BaMgRh2N2 in P-4m2, tetragonal was studied in ML-r2SCAN, where its ħω_p equals 5.27 eV.

Within ML-r2SCAN, Pt4Mg2In2Hf in I4/mmm, tetragonal is found to have a ħω_p of 5.38 eV.

Au2BiAs in R-3m was studied in ML-r2SCAN, where its ħω_p equals 8.06 eV.

HfSc4InNi5Ir5 in P1, triclinic was studied in ML-r2SCAN, where its ħω_p equals 2.75 eV.